bilayer ScCu2S4
functional: ML-r²SCAN+rVV10
remark: this method failed a lab check
ideal work of separation: 0.381 J m⁻²

2L-HfS
functional: ML-r²SCAN+rVV10
remark: this method failed a lab check
ideal work of separation: 0.520 J m⁻²

2L-ThTe<sub>2</sub>I<sub>2</sub>
functional: ML-r²SCAN+rVV10
remark: this method failed a lab check
ideal work of separation: 0.214 J m⁻²

bilayer AlOBr
functional: ML-r²SCAN+rVV10
remark: this method failed a lab check
ideal work of separation: 0.224 J m⁻²

bilayer BiTe2S5(SH)
functional: ML-r²SCAN+rVV10
remark: this method failed a lab check
ideal work of separation: 0.300 J m⁻²

ZnIn<sub>2</sub>Te<sub>4</sub> bilayer (space group No. 160)
functional: ML-r²SCAN+rVV10
remark: this method failed a lab check
ideal work of separation: 0.282 J m⁻²

2L-GeBr<sub>2</sub>
functional: ML-r²SCAN+rVV10
remark: this method failed a lab check
ideal work of separation: 0.206 J m⁻²

bilayer FeCoTe4
functional: ML-r²SCAN+rVV10
remark: this method failed a lab check
ideal work of separation: 0.566 J m⁻²

2L-ZnI<sub>2</sub>
functional: ML-r²SCAN+rVV10
remark: this method failed a lab check
ideal work of separation: 0.189 J m⁻²

2L-InSiS<sub>3</sub>
functional: ML-r²SCAN+rVV10
remark: this method failed a lab check
ideal work of separation: 0.242 J m⁻²

bilayer VRuTe4
functional: ML-r²SCAN+rVV10
remark: this method failed a lab check
ideal work of separation: 0.383 J m⁻²

2L-MoAg<sub>2</sub>Se<sub>4</sub>
functional: ML-r²SCAN+rVV10
remark: this method failed a lab check
ideal work of separation: 0.290 J m⁻²

bilayer MgFe2S4
functional: ML-r²SCAN+rVV10
remark: this method failed a lab check
ideal work of separation: 0.336 J m⁻²

TiSb<sub>3</sub> bilayer (space group No. 151)
functional: ML-r²SCAN+rVV10
remark: this method failed a lab check
ideal work of separation: 0.410 J m⁻²

2L-LaTe<sub>2</sub>
functional: ML-r²SCAN+rVV10
remark: this method failed a lab check
ideal work of separation: 0.358 J m⁻²

bilayer ZrTeS
functional: ML-r²SCAN+rVV10
remark: this method failed a lab check
ideal work of separation: 0.283 J m⁻²

2L-V<sub>2</sub>Te<sub>3</sub>
functional: ML-r²SCAN+rVV10
remark: this method failed a lab check
ideal work of separation: 0.343 J m⁻²

MgCl<sub>2</sub> bilayer (space group No. 164)
functional: ML-r²SCAN+rVV10
remark: this method failed a lab check
ideal work of separation: 0.168 J m⁻²

2L-PbBi<sub>2</sub>Te<sub>2</sub>S<sub>2</sub>
functional: ML-r²SCAN+rVV10
remark: this method failed a lab check
ideal work of separation: 0.291 J m⁻²

bilayer NbCoTe2
functional: ML-r²SCAN+rVV10
remark: this method failed a lab check
ideal work of separation: 0.372 J m⁻²

2L-VPS<sub>3</sub>
functional: ML-r²SCAN+rVV10
remark: this method failed a lab check
ideal work of separation: 0.264 J m⁻²

2L-Nb<sub>2</sub>AgS<sub>4</sub>
functional: ML-r²SCAN+rVV10
remark: this method failed a lab check
ideal work of separation: 0.406 J m⁻²

bilayer GaSiTe
functional: ML-r²SCAN+rVV10
remark: this method failed a lab check
ideal work of separation: 0.255 J m⁻²

2L-ZrSe<sub>5</sub>
functional: ML-r²SCAN+rVV10
remark: this method failed a lab check
ideal work of separation: 0.275 J m⁻²

2L-NiTe
functional: ML-r²SCAN+rVV10
remark: this method failed a lab check
ideal work of separation: 0.607 J m⁻²

double-layer LaAgP2Se6
functional: ML-r²SCAN+rVV10
remark: this method failed a lab check
ideal work of separation: 0.261 J m⁻²

2L-NaTaCl<sub>6</sub>
functional: ML-r²SCAN+rVV10
remark: this method failed a lab check
ideal work of separation: 0.217 J m⁻²

2L-Zn<sub>2</sub>Al<sub>2</sub>S<sub>5</sub>
functional: ML-r²SCAN+rVV10
remark: this method failed a lab check
ideal work of separation: 0.412 J m⁻²

2L-HfNBr
functional: ML-r²SCAN+rVV10
remark: this method failed a lab check
ideal work of separation: 0.254 J m⁻²

2L-ScCl<sub>2</sub>
functional: ML-r²SCAN+rVV10
remark: this method failed a lab check
ideal work of separation: 0.191 J m⁻²

2L-Sb<sub>2</sub>S<sub>2</sub>Se
functional: ML-r²SCAN+rVV10
remark: this method failed a lab check
ideal work of separation: 0.297 J m⁻²

bilayer NbCdS3
functional: ML-r²SCAN+rVV10
remark: this method failed a lab check
ideal work of separation: 0.352 J m⁻²